A fitted model's guesses for materials that may not exist

We ran ML-DFT (r2SCAN) on the (131) surface of RbY2CuSe4 in Cmcm and found that its ionization potential (IP) is 4.47 eV.
We ran ML-DFT (r2SCAN) on the (011) surface of Li2Sr(SO4)2 in P21/c and found that its ionization potential (IP) is 6.86 eV.
When a (112) slab of monoclinic Nd₂ZnSnO₆ in #14 is calculated with ML-DFT (r2SCAN) (remark: 4f levels left out), the ionization potential (IP) is 6.24 eV.
When a (010) slab of orthorhombic CsLu₂Cu₃Se₅ in #63 is calculated with ML-DFT (r2SCAN), the ionization potential (IP) is 2.01 eV.
We ran ML-r2SCAN+rVV10 on the (210) surface of CaLaO(BO3) in Pnma and found that its ionization potential (IP) is 5.46 eV.
We ran ML-r2SCAN+U on a (110) slab of orthorhombic MgAl₃ON₃ in #31 and found that its ionization potential (IP) is 5.16 eV.
We ran ML-DFT (r2SCAN) on a (111̄) slab of triclinic LiBe₄N₃ in #2 and found that its ionization potential (IP) is 4.10 eV.
We ran ML-DFT (r2SCAN) on a (112) slab of tetragonal LaTaNbAlO₈ in #139 and found that its ionization potential (IP) is 6.99 eV.